Estimated by a model fitted to DFT

Calculations on a sodium atom occupying an aluminum site paired with a Fe_i interstitial in wurtzite AlN with surrogate HSE06 yield an association energy for Na_Al(-2) + Fe_i(0) → Na_Al–Fe_i(-2) of 0.49 eV.